Estimated by a model fitted to DFT

Within ML-predicted r2SCAN+rVV10, cubic HoTl(100) deposited on tetragonal TiAl3(101) is found to have a work of separation W_sep of 2.91 J/m^2.
Within ML-predicted r2SCAN+rVV10, orthorhombic BaAg2(011) deposited on rhombohedral La4Ti3O12(0001) (remark: this method failed a lab check: work of separation) is found to have a work of separation W_sep of 1.02 J/m^2.
Within ML-predicted r2SCAN+rVV10, CsCl-type TbMg(100) deposited on cubic NiAl(110) is found to have a work of separation W_sep of 2.6 J/m^2.
tetragonal TiAl(001) deposited on tetragonal CuAl2(101) was studied in ML-predicted r2SCAN+rVV10, where its work of separation W_sep equals 3.78 J/m^2.
P63/m Nb3S4(10-10) on Fm-3m Co2MnGa(110) was studied in ML-predicted r2SCAN+rVV10, where its work of separation W_sep equals 1.96 J/m^2.
Within ML-predicted r2SCAN+rVV10, monoclinic Nb2Se(100) deposited on CsCl-type TbMg(110) is found to have a work of separation W_sep of 2 J/m^2.
cubic PtSn2(110) deposited on cubic LaAlO3(110) was studied in ML-predicted r2SCAN+rVV10 (remark: this method failed a lab check: work of separation), where its work of separation W_sep equals 0.77 J/m^2.
Within ML-predicted r2SCAN+rVV10, pyrochlore Bi2Ru2O7(100) deposited on tetragonal TaO2(110) is found to have a work of separation W_sep of 2.03 J/m^2.
tetragonal Pt2Si(100) deposited on cubic RuAl(100) was studied in ML-predicted r2SCAN+rVV10, where its work of separation W_sep equals 4.11 J/m^2.
Within ML-predicted r2SCAN+rVV10, 3C-Ag(100) deposited on α-Co2Si(001) is found to have a work of separation W_sep of 2.42 J/m^2.
Within ML-predicted r2SCAN+rVV10, orthorhombic Fe3Al2Si4(010) deposited on monoclinic ZrTe3(001) is found to have a work of separation W_sep of 1.42 J/m^2.
face-centered cubic Pd(111) deposited on zircon-type CaCrO4(100) was studied in ML-predicted r2SCAN+rVV10 (remark: this method failed a lab check: work of separation), where its work of separation W_sep equals 0.93 J/m^2.
Within ML-predicted r2SCAN+rVV10, tetragonal YB4(001) deposited on tetragonal Fe2B(001) is found to have a work of separation W_sep of 4.64 J/m^2.
rhombohedral KPrO2(10-14) deposited on monoclinic Cu2SiSe3(010) was studied in ML-predicted r2SCAN+rVV10, where its work of separation W_sep equals 0.78 J/m^2.
Pm-3m PaIr3(110) on Pm-3m ScPt3(111) was studied in ML-predicted r2SCAN+rVV10, where its work of separation W_sep equals 4.3 J/m^2.
P6322 Ni3N(0001) on Amm2 BaTiO3(010) was studied in ML-predicted r2SCAN+rVV10 (remark: this method failed a lab check: work of separation), where its work of separation W_sep equals 1.43 J/m^2.